Estimates, from a fitted model

For each compound: ML-estimated energy gap [eV]; ML-estimated Debye temperature [K]; ML-estimated highest zone-centre phonon frequency [cm^-1]; ML-estimated heat conductivity [W m⁻¹ K⁻¹]
Ba3HoRhS6 is 1.58, 255, 352, 0.9
Ga1.53Cu0.47S2.7 is 2.45, 322, 396, 3.0
Zn2CuO3 (P63mc) is 2.32, 390, 603, 7.7
CsCuCO3F is 2.98, 267, 1545, 1.8
Rb2NaNbO4 is 4.80, 245, 830, 1.0
LaBiS3 is 0.97, 241, 298, 0.70
MgSrOS is 4.21, 383, 536, 3.9
BeAg2SnSe4 (I-4) is 1.62, 201, 482, 0.71
Ta0.31Fe0.69S2 is 0.81, 323, 441, 6.5
Eu3Bi5O12 is 2.73, 268, 638, 1.9
InSb0.17As0.83 is 0.23, 237, 220, 7.7
Nd3MnGaWO9 is 1.76, 406, 737, 2.2
FeGa2.43Al0.57 is 0.34, 414, 369, 4.2
K10Ge4Hg4S17 is 2.80, 189, 421, 0.71
CsCe2AgS4 is 1.96, 208, 293, 0.9
Yb0.42Lu0.58VO4 is 3.63, 415, 938, 4.8